Neural-network predictions for materials that may not exist (not calculations).

Calculations on TaAsO₄(001) surface (C2/m, no. 12) (from the bulk band edges) with ML-DFT (r2SCAN) yield an electron affinity of 3.0 eV. With ML-hybrid DFT (HSE06), we obtain for Al₂Te₂S(010) surface (Imm2, no. 44) (from the bulk band edges) an electron affinity of 3.8 eV.